ML-r2SCAN meta-GGA gives MgCd3S4 (P-6) (at 300 K) a lattice thermal conductivity κl in the absence of isotopic disorder of 7.8 W/(m·K).
ML-r2SCAN meta-GGA predicts that tungstyl chloride (Pnma, No. 62) (calculated at 300 K) has a lattice thermal conductivity κl in the absence of isotopic disorder of 2.62 W/(m·K).
ML-r2SCAN+rVV10 gives AgScSiSe4 (Imma, No. 74) (calculated at 300 K) a lattice thermal conductivity κl in the absence of isotopic disorder of 1.62 W/(m·K).
ML-r2SCAN+rVV10 predicts that Ba6TeSe3O2 (C2/m, No. 12) (calculated at 300 K) has a lattice thermal conductivity κl in the absence of isotopic disorder of 1.60 W/(m·K).
ML-r2SCAN+rVV10 predicts that Cu2AlBSe4 (I-4) has a mean κ_lat at 300 K with no phonon–isotope scattering (r2SCAN phonon BTE) of 5.5 W/(m·K).
ML-r2SCAN+rVV10 predicts that ordered Mg0.25Zn0.75Se (P-43m, No. 215) (temperature: 300) has a mean κ_lat at 300 K with no phonon–isotope scattering (r2SCAN phonon BTE) of 13.9 W/(m·K).
ML-r2SCAN+U gives K2CoPt2O6 (C2/m, No. 12) (calculated at 300 K) a lattice thermal conductivity κl in the absence of isotopic disorder of 9.4 W/(m·K).
ML-r2SCAN+U gives Mg2NiTe3 (P1, No. 1) (calculated at 300 K) a lattice thermal conductivity κl in the absence of isotopic disorder of 3.6 W/(m·K).
ML-r2SCAN meta-GGA gives Si2B2O7 (P2_1/c, No. 14) (calculated at 300 K) a lattice thermal conductivity κl in the absence of isotopic disorder of 21.8 W/(m·K).
ML-r2SCAN+rVV10 predicts that TlZn3Cd3CaSb3Se12 (R3, No. 146) (temperature: 300) has a mean κ_lat at 300 K with no phonon–isotope scattering (r2SCAN phonon BTE) of 0.43 W/(m·K).
ML-r2SCAN+D4 gives La3ScAu4S8 (P2_1/c, No. 14) a mean κ_lat at 300 K with no phonon–isotope scattering (r2SCAN phonon BTE) of 0.86 W/(m·K).
ML-r2SCAN+rVV10 predicts that Na18MgZn3TeS12 (F-43m, No. 216) (calculated at 300 K) has a lattice thermal conductivity κl in the absence of isotopic disorder of 1.64 W/(m·K).
ML-r2SCAN meta-GGA predicts that Ag2HgSnS4 (I-4, No. 82) (calculated at 300 K) has a lattice thermal conductivity κl in the absence of isotopic disorder of 0.35 W/(m·K).
ML-r2SCAN+U gives GeVO4 (C2/m, No. 12) (calculated at 300 K) a lattice thermal conductivity κl in the absence of isotopic disorder of 19.9 W/(m·K).
ML-r2SCAN meta-GGA gives LiMnGaSe3 (Cm, No. 8) (calculated at 300 K) a lattice thermal conductivity κl in the absence of isotopic disorder of 7.9 W/(m·K).
ML-r2SCAN meta-GGA predicts that Be3WN4 (Pmn21) has a mean κ_lat at 300 K with no phonon–isotope scattering (r2SCAN phonon BTE) of 33 W/(m·K).